Estimates, from a fitted model

Columns: ML-estimated volume per atom [Å³]; ML-estimated thermal conductivity [W/(m K)]
Rb2AgAl3I8 = 39.9 0.37
Nd9O5Sb5 = 24.8 2.3
NaRb2Se6As3 (P21/c) = 29.8 0.71
EuAl2SF7 = 13.62 2.7
silane (SiH4) (P212121) = 13.87 6.9
K3Ge(TeH)W3·H2Te = 22.1 1.4
InH6ClO4 (C2/c) = 10.68 1.8
SrAu1.8Cu0.2O4 = 13.71 3.6
BaSrAg2S2F2 = 20.0 1.1
C4H6Cl2Br2ORu = 15.43 1.6
Cs4Mg3Cl10 = 28.6 0.78
Ca2Si2B2O9 = 10.45 5.3
Rb3NdP2O8 = 16.04 1.2
YPbS = 25.7 11
Sr4NbNi3O12 = 11.82 1.8
Ca5P3O12Br = 13.28 1.9
Ta8Ga2Pb3O26 = 12.71 1.7
BaOs2B2 (Fddd) = 17.03 11
Ba3P5 = 28.2 1.4
La2H2Mo3Se2O17 = 13.54 1.7
Tl3Se3SAs = 28.5 0.31
Y0.1Nd0.9IrIn5 = 23.1 42
Er3Ti2Br3O7 = 16.54 2.5
InTa(PbO3)2 = 13.86 1.7